Q: What does ML-r2SCAN give for a neutral Zr vacancy defect in Cu3Zr3O [Fd-3m] (zirconium-rich environment)?
A: The defect formation energy is 2.09 eV.

Q: What does ML-r2SCAN give for a neutral Sr vacancy defect in Nb4SrO11 [P6322] (strontium-rich environment)?
A: The defect formation energy is 10.86 eV.

Q: What does ML-r2SCAN+rVV10 give for a neutral Ga vacancy defect in AlGa3P4 [I-42m] (gallium-rich environment)?
A: The defect formation energy is 4.89 eV.

Task: estimate the ML-r2SCAN result for a neutral Sn vacancy defect in Sn5Mn3 [I4/mmm] (tin-rich environment).
Answer: defect formation energy 0.56 eV

Task: estimate the ML-r2SCAN result for a neutral Sc vacancy in Sc2NbB4 [Imm2] (Sc-rich).
Answer: defect formation energy 4.16 eV

Task: estimate the ML-r2SCAN result for a neutral B vacancy defect in CoYB4 [Pbam] (boron-rich environment).
Answer: defect formation energy 1.97 eV

Q: What does ML-r2SCAN give for a neutral O vacancy defect in Sn5Hf3O16 [C2] (oxygen-rich environment)?
A: The defect formation energy is 4.21 eV.

Q: What does ML-HSE06+D3 give for a neutral S vacancy defect in LiNaKPS4 [I-4] (sulfur-rich environment)?
A: The defect formation energy is 1.97 eV.

Q: What does ML-r2SCAN give for a neutral Si vacancy defect in Au2YSi2 [I4/mmm] (silicon-rich environment)?
A: The defect formation energy is 0.73 eV.

Task: estimate the ML-r2SCAN result for a neutral Ge vacancy defect in V5Ge3 [P63/mcm] (germanium-rich environment).
Answer: defect formation energy 3.05 eV

Q: What does ML-r2SCAN give for a neutral Al vacancy defect in Al3InAs4 [P-43m] (aluminum-rich environment)?
A: The defect formation energy is 4.60 eV.

Q: What does ML-r2SCAN give for a neutral Sr vacancy in Sr4Zn2Ga [R-3m] (Sr-rich)?
A: The defect formation energy is 1.24 eV.